Surrogate-model predictions

We ran ML-estimated r2SCAN+rVV10 on hexagonal Hf(10$\bar{1}$1) on a cubic RhSi(111) substrate and found that its work of separation W$_{sep}$ is 4.9 J/m².
When cubic Ca(110) on a tetragonal Ca$_4$Sb$_2$O(001) substrate is calculated with ML-estimated r2SCAN+rVV10 (remark: this method failed a lab check: work of separation), the work of separation W$_{sep}$ is 0.6 J/m².